Output of a DFT surrogate for real and hypothetical materials (not first-principles results):

an ML model of a dielectric-dependent hybrid + SOC gives AgNbO3/CaPtO3, coherently strained to (001)-oriented SrTiO3 (remark: this method failed a lab check) a valence-band offset (first layer minus the second layer) of 1.1 eV.
an ML model of a dielectric-dependent hybrid + SOC gives BaZrO3/SrHf0.25Zr0.75O3, coherently strained to (001)-oriented Ca0.5Pb0.5HfO3 (remark: this method failed a lab check) a valence-band offset (first layer minus the second layer) of 0.1 eV.